Formula  Space group  Case  Method  Remark  Result
SrMn2(SeO3)4  P-1, no. 2  -  ML-r2SCAN+U shifted to the HSE06 gap  -  refractive index at long wavelengths 1.88
Na2TiTeO6  R3, no. 146  T = 300 K  ML-r2SCAN meta-GGA  -  lattice thermal conductivity in 100 nm grains 3.63 W/(m K)
Al3Sc (111) in contact with rock salt-structured MgO (001)  -  -  ML-r2SCAN+rVV10  this method failed a lab check  contact angle 124 degrees
Pt4MnAl3  R3  -  ML-r2SCAN meta-GGA  -  reflectance (633 nm) 52.7 %
ZrMoTeO8  C2, no. 5  -  ML-HSE06 hybrid DFT  -  predicted band gap with spin-orbit coupling 3.98 eV
Ta2Cr3Si  P63/mmc, no. 194  -  ML-r2SCAN meta-GGA  -  cohesive energy with spin-orbit coupling 5.36 eV/atom
Zr8SrLa2  C2/m  -  ML-r2SCAN meta-GGA  -  density 6.03 g/cm³
Cs2KAlF6  R-3m, no. 166  -  ML-r2SCAN shifted to the HSE06 gap  -  birefringence at 589 nm 0.0017
Ca3LaIn2  Pmc21  -  ML-r2SCAN meta-GGA  -  hydrostatic bulk modulus 32 GPa
K4CaMn2FeB4O12  P63/mmc, no. 194  -  ML-r2SCAN+U shifted to the HSE06 gap  -  direct absorption at 589 nm 0.0 per μm
ScVCoB6  Pbam, no. 55  -  ML-r2SCAN meta-GGA  -  volume 8.34 Å³/atom
BaCaLa2Co5F21  P-1, no. 2  -  ML-r2SCAN+U  -  predicted least direct gap slope with log volume 0.88 eV